Rough figures, taken from calculations and perturbed at random.

System: the sodium interstitial defect at the interface formed by GaAs on the (001) face of germanium (0.78×10¹⁴ atoms/cm²); functional: approximate r²SCAN; segregation energy (from the interior of Ge): about -0.09 eV.
We report the approximate HSE binding energy (positive if they attract) (Fermi level at the conduction band's bottom) for a nearest-neighbor Ga_Si–V_Si pair in 4H-silicon carbide (remark: Ga_Si–v_Si(-4) may not be converged; Ga_Si–v_Si can rearrange into a lower defect; v_Si(-4) may not be converged; v_Si can rearrange into a lower defect) as -1.34 eV.
According to approximate HSE, the metastable transition level below conduction band (-3/-4) for Sn on Hf's site next to Sn on Hf's site in monoclinic HfO2 (P21/c) (remark: some electrons of Sn_Hf–Sn_Hf(-4) may be the host's own; the host may rearrange around Sn_Hf–Sn_Hf(-4)) equals about 1.06 eV.
Q: What is the approximate HSE transition level above valence band (-2/-3) for a nearest-neighbor Nb_Hf–O_i pair in monoclinic hafnium oxide (P21/c) (remark: the host may rearrange around Nb_Hf–O_i(-3))? A: about 4.3 eV.
With approximate r2SCAN (Ansatz, on VASP's structure, k points: 4), the shift of the electron barrier for the As dopant occupying void site 1, surrounded by 1 Ti, 3 Ge and 4 Si atoms, in the film of amorphous-Ti0.50(Si,Ge)0.50-on-Si0.5Ge0.5 contact sample 14 is -0.1 eV.
Modelling the indium arsenide/GaAs0.125Sb0.875 interface, (001) orientation, at the in-plane lattice constant of GaSb with approximate HSE06 + SOC, one finds that the hole barrier from the first layer into the second is -0.6 eV.
In approximate HSE, the migration barrier (in all three dimensions) associated with vacancy-assisted diffusion of substitutional scandium on magnesium sites in rock-salt magnesium oxide (Fm-3m, q = -1) is 2.5 eV.
For reference, the approximate r²SCAN migration barrier (in all three dimensions) for Cu migration by the vacancy mechanism in TaC (Fm-3m, rock-salt, on Ta's site, paired with a vacancy of Ta) is 4.31 eV.
Approximate r²SCAN puts the vacancy formation energy for Al migration by the vacancy mechanism in Mo (Im-3m, bcc, on Mo's site, paired with a vacancy of Mo) at 2.81 eV.
The shift of the electron barrier for substitutional P on Ge site 20 (7 Ti and 1 Si neighbors) in the amorphous Ti0.50(Si,Ge)0.50 contact film on Si0.5Ge0.5 (wide sample 3), according to approximate HSE06 + SOC, is about 0.14 eV.
The approximate r²SCAN data give the migration barrier (in all three dimensions) for diffusion of interstitial palladium in tetragonal strontium titanate (I4/mcm, q = +2) as 3.40 eV.
For a nearest-neighbor N_O–Sc_Hf pair in monoclinic hafnium oxide, the transition level above valence band (+2/+1) expected from approximate r²SCAN is about 0.62 eV.
The value we adopt for the approximate HSE partition energy (inside Al0.25Ga0.75As less inside GaAs) of Sb substituting for As at the Al0.25Ga0.75As/GaAs(001) heterointerface (1.56×10¹⁴ atoms/cm²) is 0.04 eV.
At the approximate r2SCAN+rVV10 with HSE06 band edges level, the electron barrier from the lower sheet into the upper for monolayer CaFI stacked on monolayer gallium(II) sulfide is 1.79 eV.
